Values estimated by a neural network

Ga2NiPt (#123); ML-DFT (r2SCAN); Fermi-level spin polarization magnitude: 5.2 %
Sn2TlLaLi2Se5 (#162); ML-r2SCAN+rVV10; vibrational energy at 0 K: 23.8 meV per atom